Properties predicted by machine learning for real and hypothetical materials (not calculations).

| Formula | Space group | Theory | Phonon free energy at 100 K [meV per atom] |
|---|---|---|---|
| Zn3In2BNO6 | Imm2, no. 44 | ML-DFT-r2SCAN | 70.9 |
| copper cadmium oxide (CuCdO2) | Pca21, no. 29 | ML-DFT-r2SCAN | 49.6 |
| Co4SnPdO8 | C2/m | ML-DFT-r2SCAN | 65.5 |
| K8CaSc6GeS16 | P2/m, no. 10 | ML-r2SCAN+rVV10 | 32.7 |
| MnGeTe5S2 | P-1, no. 2 | ML-r2SCAN+rVV10 | 17.2 |
| hafnium antimonide (HfSb) | P63/mmc, no. 194 | ML-DFT-r2SCAN | 16.7 |
| DyTl5InH2Cl7 | P-3m1, no. 164 | ML-r2SCAN+rVV10 | 26.3 |
| MoO2Po | P-1, no. 2 | ML-r2SCAN+U | 46.7 |
| BaY2Si3O10 | P21/m | ML-DFT-r2SCAN | 80.6 |
| Zn2SiF8 | C2/m, no. 12 | ML-DFT-r2SCAN | 60.8 |
| lithium ruthenium fluoride (Li3RuF7) | Cm, no. 8 | ML-DFT-r2SCAN | 58.0 |
| Er-Bi compound Er2Bi | P63/mmc, no. 194 | ML-DFT-r2SCAN | 4.8 |
| H14C14S3O15 | P-3c1, no. 165 | ML-r2SCAN+rVV10 | 177.9 |
| HfSiTe | P4/nmm, no. 129 | ML-DFT-r2SCAN | 29.2 |
| HfMoO5 | C2/c | ML-DFT-r2SCAN | 66.1 |
| scandium niobium oxide (Sc3Nb16O23) | P21/m, no. 11 | ML-DFT-r2SCAN | 62.6 |